crystal  symmetry  system  theory  remark  result
amorphous Nb–Ge–Se (48 at.% Nb, 43 at.% Ge and 9 at.% Se)  -  -  ML-r²SCAN+rVV10  a learned potential made the glass  mass per unit volume 7.29 g/cc
NaCdCoF6  C2/c  -  ML-HSE  -  ε∞ 2.30
hexagonal Ru₁₂Si₇Y₂  P6̄  -  ML-r²SCAN  -  shear modulus G 86 GPa
tetragonal As₂BK₃  P4₂/mnm  (0 0 1) surface  ML-r²SCAN  -  valence band maximum below the vacuum level 2.42 eV
amorphous P0.8La0.2O2.3 on Ge  -  -  ML-r²SCAN with hybrid band edges  a learned potential made the glass; this method failed a lab check  conduction-band offset (P₀.₈La₀.₂O₂.₃ minus Ge) 4.74 eV
Sr2PtIn3  Cm  (010) surface  ML-r²SCAN  -  workfunction 3.41 eV
hexagonal Ca₃GaN₂Zn₂  P6̄m2  -  ML-GGA-PBEsol  -  B0 63 GPa
orthorhombic Ac₂CsLiO₄  Cmcm  -  ML-HSE  -  predicted energy band gap 4.29 eV
Mg5Cd3O8  P4/mmm  -  ML-r²SCAN, quasi-harmonic to first order  -  average linear CTE at 300 K (r2SCAN) 12.9 ppm/K
tetragonal C₃N₁₆O₁₆S₂₁  I4̄2m  -  ML-r²SCAN  without LO-TO splitting  highest-frequency Γ mode without LO–TO splitting 1908 cm^-1
In3Mn on amorphous HfO2  -  -  ML-r²SCAN  a learned potential made the glass  unrelaxed work of adhesion 0.50 J/m^2
La3Zr on amorphous HfSiO4  -  -  ML-r²SCAN  a learned potential made the glass; this method failed a lab check  effective work function of the metal on the dielectric 3.69 eV
tetragonal Lu₂O₂Te  I4/mmm  O vacancy defect  ML-HSE  further charges may be stable  trap level Et − Ev (0/+) 1.21 eV
amorphous Ta₀.₇Er₀.₃O₂.₂/Si interface  -  -  ML-r²SCAN with hybrid band edges  a learned potential made the glass; this method failed a lab check; 4f levels left out  conduction-band offset (Ta₀.₇Er₀.₃O₂.₂ minus Si) 0.88 eV
BeGaBS4  I-42m  -  ML-r²SCAN  without LO-TO splitting  highest-frequency Γ mode without LO–TO splitting 701 cm^-1
orthorhombic As₃Ba₃Ga  Cmce  neutral Ba vacancy defect, under barium-rich conditions  ML-r²SCAN  -  energy of formation 4.22 eV
monoclinic C₈H₈O  C2  -  ML-r²SCAN  -  r2SCAN electronic dielectric constant 2.86
monolayer SnS/NiAl (110) interface  -  -  ML-r²SCAN+rVV10  -  rigid work of separation 1.08 J/m^2
monoclinic Cl₃F₁₈O₆SbTa₂  P2/c  -  ML-r²SCAN+rVV10  without LO-TO splitting  highest-frequency Γ mode without LO–TO splitting 1343 cm^-1
LiZr3Ni2N  Fd-3m  -  ML-HSE  -  predicted energy band gap 0.00 eV
monoclinic GdP₂Se₆Tl  P2₁  (0 0 1) surface  ML-r²SCAN+rVV10  -  valence band maximum below the vacuum level 5.49 eV
cubic Al₅CuSe₈  F4̄3m  As substitutional on Se  an ML model of the study of a defect (r²SCAN, against HSE06's band edges)  further charges may be stable  E_form (mid-gap Fermi level, growth conditions favoring the defect) 0.67 eV
monoclinic BaHfO₆W₂  P2₁  (1 0 0) surface  ML-r²SCAN  -  E_surf 1.10 J/m^2
zinc-blende ZnTe (100) contacted by cubic YSb (100)  -  -  ML-r²SCAN+rVV10 with HSE06 band edges  this method failed a lab check  n-type SBH 1.52 eV
cubic AsGa  F4̄3m  Ge substitutional on Ga  ML-DD-RSH-CAM  further charges may be stable  trap level Et − Ev (−/0) 1.71 eV
rhombohedral Al₂O₃ (011̄2)/cubic ZnGa₂O₄ (100) junction, coincidence cell 2  -  -  ML-r²SCAN+rVV10 with HSE06 band edges  -  valence-band offset (Al₂O₃ minus ZnGa₂O₄) 0.41 eV
In₀.₃₁₂₅Al₀.₆₈₇₅As₀.₉₃₇₅Sb₀.₀₆₂₅/In₀.₀₆₂₅Al₀.₇₅Ga₀.₁₈₇₅As₀.₃₁₂₅P₀.₆₈₇₅ heterojunction, pseudomorphic on AlAs₀.₄₃₇₅P₀.₅₆₂₅(001)  -  -  ML-HSE06+SOC  this method failed a lab check  conduction-band offset (In₀.₀₆₂₅Al₀.₇₅Ga₀.₁₈₇₅As₀.₃₁₂₅P₀.₆₈₇₅ minus In₀.₃₁₂₅Al₀.₆₈₇₅As₀.₉₃₇₅Sb₀.₀₆₂₅) -0.04 eV
Sr₀.₅Ca₀.₅SnO₃/CaSn₀.₅Ge₀.₅O₃ heterojunction, pseudomorphic on LaScO₃(001)  -  -  an ML model of a dielectric-dependent hybrid+SOC  this method failed a lab check  conduction-band offset (CaSn₀.₅Ge₀.₅O₃ minus Sr₀.₅Ca₀.₅SnO₃) -0.24 eV
CsK3H4O4  Imm2  (110) surface, from the bulk band edges  ML-HSE  -  valence band maximum below the vacuum level 4.68 eV
monoclinic Li₄N₆Si₂Sr₃  C2/m  -  ML-r²SCAN, quasi-harmonic to first order  -  average linear CTE at 300 K (r2SCAN) 12.7 ppm/K
orthorhombic Al₂Ir₄O₁₂Sr₃  Pbcn  Sr self-interstitial  ML-HSE  further charges may be stable  trap level Et − Ev (0/+) 2.10 eV
monoclinic BGe₂Pt₈  C2/m  (1 1 2̄) surface  ML-r²SCAN+rVV10  -  workfunction 5.31 eV